Surrogate-model predictions

At the ML-estimated HSE06 level, Ge migration by the vacancy mechanism in ZnS in F-43m (zinc-blende, on Zn's site, paired with a vacancy of Zn, charge 0) shows a migration barrier of 1.86 eV.

At the surrogate r²SCAN level, interstitial Sr ($\mathrm{Sr_{i}}$) diffusion in 3C-SiC in F$\bar{4}$3m (q = +2) shows a migration barrier of 2.3 eV.

According to estimated HSE06, the F–Li complex ($\mathrm{F_{i}}$–$\mathrm{Li_{Hf}}$) in monoclinic HfO$_{2}$ (remark: shallow levels aren't counted) has a transition level above valence band (-2/-4) of 2.53 eV.

At the surrogate HSE06 level, a defect pair of interstitial vanadium and interstitial Cl in diamond cubic Si in Fd$\bar{3}$m shows a binding energy (positive if they attract) (between neutral defects) of 1.41 eV.

According to estimated HSE06, the W–vacancy pair moving on the Ga sublattice in zinc-blende GaAs in F$\bar{4}$3m (q = 0) has a migration barrier of 2.26 eV.

According to ML-HSE06, the Ca–C complex ($\mathrm{Ca_{In}}$–$\mathrm{C_{P}}$) in ZB InP (remark: shallow levels aren't counted) has a transition level above valence band (+1/-1) of 0.01 eV.

According to surrogate r²SCAN, the La–vacancy pair moving on the B sublattice in zinc-blende BAs in F$\bar{4}$3m (q = -3) has a migration barrier of 3.91 eV.

According to estimated r²SCAN, the Ta–vacancy pair moving on the Al sublattice in corundum Al$_{2}$O$_{3}$ in R$\bar{3}$c (q = -1) has a migration barrier of 2.77 eV.

According to ML-HSE06, Fe on Al's site next to a vacancy of N in wurtzite AlN in P63mc has a binding energy (positive if they attract) (Fe_Al(-1) + v_N(+1) → Fe_Al–v_N(0)) of 1.77 eV.

According to ML-HSE06, the Na–Te complex ($\mathrm{Na_{i}}$–$\mathrm{Te_{O}}$) in wurtzite ZnO (remark: shallow levels aren't counted) has a transition level above valence band (+2/+1) of 0.08 eV.

At the estimated HSE06 level, the Nb–Mg complex ($\mathrm{Nb_{In}}$–$\mathrm{Mg_{In}}$) in cubic In$_{2}$O$_{3}$ shows a binding energy (positive if they attract) (between neutral defects) of 2.75 eV.

According to ML-estimated HSE06, the Te–vacancy pair moving on the O sublattice in zircon-type HfSiO$_{4}$ in I4$_{1}$/amd (q = -2) has a migration barrier of 4.76 eV.

According to surrogate HSE06, the Zr–Al complex ($\mathrm{Zr_{Ti}}$–$\mathrm{Al_{Ti}}$) in rutile TiO$_{2}$ in P4$_{2}$/mnm has a binding energy (positive if they attract) (Fermi level at mid-gap) of -0.05 eV.

At the ML-predicted HSE06 level, the Na–Y complex ($\mathrm{Na_{i}}$–$\mathrm{Y_{Ga}}$) in wurtzite GaN in P6$_{3}$mc shows a binding energy (positive if they attract) (between neutral defects) of 0.12 eV.

According to ML-predicted HSE06, a defect pair of interstitial vanadium and a N atom occupying an O lattice site in cubic Sc$_{2}$O$_{3}$ in Ia$\bar{3}$ has a binding energy (positive if they attract) (N_O(-1) + vanadium_i(+2) → N_O–vanadium_i(+1)) of 1.27 eV.

At the ML-estimated HSE06 level, Sb on Si's site next to interstitial F in zinc-blende SiGe in F-43m (an ordered alloy) (remark: shallow levels aren't counted) shows a transition level above valence band (+2/0) of 0.01 eV.

According to surrogate HSE06, the S–P complex ($\mathrm{S_{O}}$–$\mathrm{P_{Hf}}$) in monoclinic ordered Hf$_{0.5}$Zr$_{0.5}$O$_{2}$ in Pc (an ordered alloy) (remark: shallow levels aren't counted) has a transition level above valence band (+5/+3) of 1.64 eV.

At the ML-predicted HSE06 level, the vacancy–N complex ($\mathrm{Vac_{Ca}}$–$\mathrm{N_{F}}$) in fluorite CaF$_{2}$ (remark: shallow levels aren't counted) shows a transition level above valence band (-2/-3) of 5.09 eV.

At the ML-estimated HSE06 level, Mg on C's site next to interstitial Li in C in Fd-3m shows a binding energy (positive if they attract) (Mg_C(-1) + Li_i(+1) → Mg_C–Li_i(0)) of 3.44 eV.

At the surrogate HSE06 level, the P–Ba complex ($\mathrm{P_{O}}$–$\mathrm{Ba_{Sn}}$) in α-SnO (remark: shallow levels aren't counted) shows a transition level above valence band (+1/0) of 0.29 eV.

According to ML-HSE06, the H–Ba complex ($\mathrm{H_{i}}$–$\mathrm{Ba_{Zr}}$) in monoclinic ZrO$_{2}$ in P2$_{1}$/c (remark: shallow levels aren't counted) has a transition level above valence band (+1/-1) of 1.44 eV.

According to ML-HSE06, the H–Se complex ($\mathrm{H_{i}}$–$\mathrm{Se_{S}}$) in 2H-WS$_{2}$ has a binding energy (positive if they attract) (Se_S(0) + H_i(-1) → Se_S–H_i(-1)) of 0.06 eV.

According to ML-estimated HSE06, the vacancy–K complex ($\mathrm{Vac_{N}}$–$\mathrm{K_{Si}}$) in sinoite (Si$_{2}$N$_{2}$O) has a binding energy (positive if they attract) (K_Si(-1) + v_N(+1) → K_Si–v_N(0)) of 4.49 eV.

At the ML-estimated HSE06 level, the Hf–Cl complex ($\mathrm{Hf_{Al}}$–$\mathrm{Cl_{As}}$) in cubic AlAs shows a binding energy (positive if they attract) (Cl_As(0) + Hf_Al(+1) → Cl_As–Hf_Al(+1)) of 0.65 eV.

According to ML-predicted r²SCAN, interstitial B ($\mathrm{B_{i}}$) diffusion in rock-salt MgO in Fm$\bar{3}$m (q = +1) has a migration barrier of 2.01 eV.

At the ML-HSE06 level, the Ni–C complex ($\mathrm{Ni_{Ti}}$–$\mathrm{C_{Sr}}$) in antiferrodistortive TiSrO$_{3}$ (remark: shallow levels aren't counted) shows a transition level above valence band (+3/+2) of 0.42 eV.

At the ML-estimated HSE06 level, Cd on Si's site next to a vacancy of Si in alpha-quartz SiO2 in P3221 shows a binding energy (positive if they attract) (Fermi level at the conduction band's bottom) of -2.51 eV.

According to estimated HSE06, the K–Ba complex ($\mathrm{K_{i}}$–$\mathrm{Ba_{Ga}}$) in 3C-GaP (remark: shallow levels aren't counted) has a transition level above valence band (+1/0) of 0.22 eV.

According to ML-predicted HSE06, the Li–Cu complex ($\mathrm{Li_{i}}$–$\mathrm{Cu_{Ga}}$) in monoclinic Ga$_{2}$O$_{3}$ (remark: shallow levels aren't counted) has a transition level below conduction band (0/-1) of 1.97 eV.

According to estimated HSE06, the Sb–Ni complex ($\mathrm{Sb_{Ge}}$–$\mathrm{Ni_{Ge}}$) in diamond-cubic Ge (remark: shallow levels aren't counted) has a transition level above valence band (+1/-1) of 0.13 eV.

According to ML-estimated HSE06, the Sr–In complex ($\mathrm{Sr_{Sn}}$–$\mathrm{In_{Sn}}$) in rutile SnO$_{2}$ (remark: shallow levels aren't counted) has a transition level above valence band (+1/0) of 0.4 eV.

At the estimated HSE06 level, the Hf–Be complex ($\mathrm{Hf_{Al}}$–$\mathrm{Be_{La}}$) in rhombohedral AlLaO$_{3}$ in R$\bar{3}$c shows a binding energy (positive if they attract) (Be_La(+1) + Hf_Al(+1) → Be_La–Hf_Al(+2)) of 0.43 eV.